The numbers that follow are not calculations or measurements: all are machine-learned estimates of what the specified method would give. Some random noise has been added.

For an overlayer of Cu(111) on B-ended rhenium diboride-type ReB2(0001) with Cl at an areal density of 9.8 nm^-2 at the buried interface (remark: this method has passed no lab check, and failed one on pairs that react), the interfacial work of separation expected from surrogate r2SCAN+rVV10 is 1.0 J/m2.
The surrogate HSE06 functional places the pairwise binding energy for a single C interstitial and Ag occupying one Ga site in adjacent positions in the Ga2O3 (C2/m) lattice (remark: all defects neutral) at 2.4 eV.
The predicted relaxed work of separation (impurity left on the energetically preferred surface) for Bi(0001) on rock salt-type VC(001) with 1.50 ML of B trapped beneath the film (remark: not checked against measurements), using surrogate r2SCAN, is 0.24 J/m2.
The surrogate HSE06 functional places the pair binding energy for interstitial Ag next to substitutional S on the O site in hexagonal La2O3 (remark: all defects neutral) at about 0.3 eV.
Modelling the Ce(001)/Ta2C(01-12) (anti-CdI2 structure) boundary decorated with C at 0.30 monolayer coverage (remark: not checked against measurements) with surrogate r2SCAN, one finds that the interfacial work of separation (both surfaces relaxed, impurity retained by the one that binds it more strongly) is about 3.1 J/m².
Note on the Bi-on-Si substitution at the plane of contact between NiGe and SiGe(110) (remark: an idealized interface): segregation energy per atom (most stable interface position minus a position inside the semiconductor) with surrogate r2SCAN is about -1.8 eV.
The predicted work of adhesion (energy per area to part the interface into relaxed surfaces, leaving the impurity where the energy is lower) for the Ti(0001)/Bi2O3(-101) (bismite structure) stack with 11.6 atoms/nm² of Ti between the layers (remark: this method failed a lab check: a work of adhesion's change between two substrates), using surrogate r2SCAN+rVV10, is about 3.6 J/m².
With exchange and correlation described by surrogate r2SCAN, the segregation energy for the Li interstitial at the Si(111) face beneath a layer of Re (remark: an idealized interface) is -0.32 eV.
The entry for NiSi(011) (MnP structure) covered first with 1.1e15 atoms/cm² of H and then with Au(001) (remark: not checked against measurements) records the surrogate r2SCAN relaxed separation work as about 0.7 J/m².
Within the surrogate r2SCAN approximation, the bulk-to-interface transfer energy (dopant energy at the best interface site minus that in the semiconductor) for Hf3Ge2 on Ge(110) with Si occupying one Ge site at the interface (remark: an idealized interface) takes the value 0.2 eV.
Surrogate r2SCAN+rVV10 predicts the film-substrate work of separation (including relaxation, with the impurity remaining on the surface where it is more stable) for an interface holding an amount of N equivalent to 0.62 ML between TiAl(101) and Ta2C(01-12) (anti-CdI2 structure) (remark: this method has passed no lab check, and failed one on pairs that react) to be about 3.3 J/m².
Entry for the Tl(0001)/ruthenium diboride-type OsB2(110) junction incorporating B at 0.50 monolayer coverage (remark: not checked against measurements): surrogate r2SCAN impurity-modified work of separation = 0.9 J/m2.
What does surrogate r2SCAN give for the interfacial dopant segregation energy of YIr on Si(001) with the Ni interstitial at the interface (remark: an idealized interface)? -1.78 eV.
